ML-r2SCAN predicts that KY₄Sc₂Pt₃ (Cmmm) has an interband ε2 (5 eV) of 6.70.

ML-r2SCAN predicts that Ca₂Ag₃Zn₂ (Cmcm) has an interband ε2 (5 eV) of 3.86.

ML-r2SCAN predicts that CaNbPd₆ (P4/mmm) has an interband ε2 (5 eV) of 6.97.

ML-r2SCAN predicts that Ta₄Al₅Bi₃Pt₁₇ (P2/m) has an interband ε2 (5 eV) of 8.8.

ML-r2SCAN predicts that Y₉Sc₃Al₉CuIr₃Au₂ (P4/mmm) has an interband ε2 (5 eV) of 7.63.

ML-r2SCAN gives CaIr₄Ga₆ (I4̄2m) an interband ε2 (5 eV) of 8.00.

ML-r2SCAN predicts that Ca₂ZnCr₂Cu₃ (R3̄m) has an interband ε2 (5 eV) of 4.91.

ML-r2SCAN predicts that SrRuSn3 (I4mm) has an interband ε2 (5 eV) of 7.87.

ML-r2SCAN gives Mn₃Nb₂Ge₃ (P6₃/mcm) an interband ε2 (5 eV) of 10.9.

ML-r2SCAN predicts that Ti₃CuZn₁₂ (P4/mmm) has an interband ε2 (5 eV) of 12.1.

ML-r2SCAN predicts that Sc₂PtGa (Pm) has an interband ε2 (5 eV) of 9.7.

ML-r2SCAN predicts that LaSc₂S₄ (Cmcm) has an interband ε2 (5 eV) of 8.40.